Machine-learning estimates, not calculations

Crystal, Functional, Remark, Work of separation [J/m^2]
film of cubic HfRu(100) on tetragonal MnO2(100), ML-r²SCAN+rVV10, this method failed a lab check: work of separation, 4.71
film of NaCl-type NdTe(100) on CaFe2O4-type SrY2O4(001), ML-r²SCAN+rVV10, this method failed a lab check: work of separation, 0.91
Pm-3n V3Sb(110) on P-6m2 TaN(11-20), ML-r²SCAN+rVV10, -, 5.13
film of monoclinic NbSb2(10-1) on face-centered cubic Ag(100), ML-r²SCAN+rVV10, -, 1.38
film of tetragonal MnF2(100) on tetragonal Sr4As2O(101), ML-r²SCAN+rVV10, -, 1.21
film of cubic MgAu(111) on cubic CdTe(111)A, ML-r²SCAN+rVV10, this method failed a lab check: work of separation, 1.07
Pm-3n Nb3Sn(111) on P-3m1 Ge2Sb2Te5(0001), ML-r²SCAN+rVV10, this method failed a lab check: work of separation, 2.3
Ir(001)/Ti-terminated Ti3SiC2(0001) interface, ML-r²SCAN+rVV10, "this method has passed no lab check, and failed one on pairs that react", 6.81
Sc(0001)/SrMoO4(001) interface, ML-r²SCAN+rVV10, this method failed a lab check: a work of adhesion's change between two substrates, 2.73
Ta(110)/PbO(001) interface, ML-r²SCAN+rVV10, this method failed a lab check: a work of adhesion's change between two substrates, 0.81
film of orthorhombic YGe3(001) on hexagonal K3Bi(0001), ML-r²SCAN+rVV10, this method failed a lab check: work of separation, 0.8
film of monoclinic MgV2O6(001) on cubic AlP(110), ML-r²SCAN+rVV10, -, 0.71
film of cubic Laves phase YPt2(100) on cubic CuBr(100), ML-r²SCAN+rVV10, this method failed a lab check: work of separation, 1.89
film of cubic NbC(100) on cubic Ge(100), ML-r²SCAN+rVV10, this method failed a lab check: work of separation, 1.32
film of monoclinic As2S3(010) on cubic Mg2Sn(111), ML-r²SCAN+rVV10, -, 0.61
I4/m Ba2CaWO6(101) on Fd-3m MgAl2O4(111), ML-r²SCAN+rVV10, -, 3.54
Sr(001) on NiSi2(110) (fluorite structure), ML-r²SCAN+rVV10, "this method has passed no lab check, and failed one on pairs that react", 1.94
Ce(001)/B-terminated ScB2(11−21) interface, ML-r²SCAN+rVV10, "this method has passed no lab check, and failed one on pairs that react", 3.69
P4/mcc NbTe4(110) on Fddd Sc2Se3(001), ML-r²SCAN+rVV10, this method failed a lab check: work of separation, 0.28
Cu(111)/LiYF4(112) interface, ML-r²SCAN+rVV10, this method failed a lab check: a work of adhesion's change between two substrates, 0.44
film of rhombohedral AgInO2(01-12) on half-Heusler YNiSb(110), ML-r²SCAN+rVV10, -, 1.49
film of tetragonal HfH2(112) on HfO2(001) (Pbca), ML-r²SCAN+rVV10, this method failed a lab check: work of separation, 1.8
film of cubic BeS(111)B on rhombohedral InSe(0001), ML-r²SCAN+rVV10, -, 0.39
film of tetragonal Zr3Te(100) on hexagonal BaAg5(10-10), ML-r²SCAN+rVV10, -, 1.96